# Output of a DFT surrogate (not calculations)

| compound | space group | system | method | result |
|---|---|---|---|---|
| Ga3Nb12AsO36 | #8 | temperature: 300 K | ML-r2SCAN | isotopically pure κph 2.86 W/m-K |
| BaSi2O5 | C2/c | - | ML-r2SCAN | κL (avg., isotopically pure, 300 K, r2SCAN-BTE) 1.51 W/m-K |
| Cs7Na7Ti2SnO13 | #129 | temperature: 300 K | ML-r2SCAN | isotopically pure κph 1.06 W/m-K |
| ZnGeO2 | #119 | temperature: 300 K | ML-r2SCAN | isotopically pure κph 7.8 W/m-K |
| SiAs4Se8 | #216 | - | ML-r2SCAN+rVV10 | κL (avg., isotopically pure, 300 K, r2SCAN-BTE) 0.96 W/m-K |
| Sr2La3Ti3NbO15 | #158 | - | ML-r2SCAN | κL (avg., isotopically pure, 300 K, r2SCAN-BTE) 1.69 W/m-K |
| ZrSn2O4 (zirconium tin oxide) | #135 | - | ML-r2SCAN | κL (avg., isotopically pure, 300 K, r2SCAN-BTE) 4.2 W/m-K |
| MgAl2Te4 (magnesium aluminum telluride) | #166 | temperature: 300 | ML-r2SCAN+rVV10 | κL (avg., isotopically pure, 300 K, r2SCAN-BTE) 6.5 W/m-K |
| Cd4ZnGe2Te7 | #156 | temperature: 300 K | ML-r2SCAN | isotopically pure κph 1.10 W/m-K |
| NbOCl3 (niobium oxide trichloride) | #5 | temperature: 300 K | ML-r2SCAN+rVV10 | isotopically pure κph 2.32 W/m-K |
| Fr3Ta4GaF24 | P21/m | at 300 K | ML-r2SCAN | isotopically pure κph 0.39 W/m-K |
| Sr2FeGeSe4 | #31 | temperature: 300 K | ML-r2SCAN | isotopically pure κph 0.96 W/m-K |
| Zr6BCl14 | #64 | - | ML-r2SCAN | κL (avg., isotopically pure, 300 K, r2SCAN-BTE) 1.49 W/m-K |
| V4OF11 | #2 | temperature: 300 K | ML-r2SCAN+U | isotopically pure κph 5.9 W/m-K |
| Sr2InGaTe5 (strontium indium gallium telluride) | #36 | - | ML-r2SCAN+rVV10 | κL (avg., isotopically pure, 300 K, r2SCAN-BTE) 0.76 W/m-K |
| Ca5SnO6 (calcium tin oxide) | #12 | temperature: 300 K | ML-r2SCAN+rVV10 | isotopically pure κph 5.3 W/m-K |
| ordered Cs0.6Rb0.4BiP2S6 | #4 | temperature: 300 K | ML-r2SCAN | isotopically pure κph 0.35 W/m-K |
| Rb2MgGeTe4 | Pca21 | temperature: 300 | ML-r2SCAN+rVV10 | κL (avg., isotopically pure, 300 K, r2SCAN-BTE) 0.43 W/m-K |
| KMnVO4 (potassium manganese vanadium oxide) | #2 | temperature: 300 | ML-r2SCAN | κL (avg., isotopically pure, 300 K, r2SCAN-BTE) 1.31 W/m-K |
| HgO2 (mercuric peroxide) | #205 | - | ML-r2SCAN | κL (avg., isotopically pure, 300 K, r2SCAN-BTE) 4.6 W/m-K |
| MgB3N3Se | #147 | temperature: 300 | ML-r2SCAN | κL (avg., isotopically pure, 300 K, r2SCAN-BTE) 33 W/m-K |
| Ag2MgGeTe4 | I-42m | at 300 K | ML-r2SCAN+rVV10 | isotopically pure κph 1.00 W/m-K |
| SrCa2S3 (strontium calcium sulfide) | #164 | temperature: 300 K | ML-r2SCAN+rVV10 | isotopically pure κph 9.9 W/m-K |
| Cd3In3Fe2Ge2Sb3S7 | #4 | temperature: 300 | ML-r2SCAN+rVV10 | κL (avg., isotopically pure, 300 K, r2SCAN-BTE) 2.61 W/m-K |